Predictions of a model fitted to DFT for possibly hypothetical materials.

ML-r2SCAN run on SrZnLaAl [P3m1] finished: plasma frequency = 1.98 eV
ML-r2SCAN run on CeThBe₄Ge₄ [P4/mmm] finished: plasma energy in r2SCAN = 3.08 eV
ML-r2SCAN run on L12 Pt₃Cd finished: plasma frequency = 6.29 eV
ML-r2SCAN run on BaMgPtGa₂ [P4/mmm] finished: plasma frequency = 2.44 eV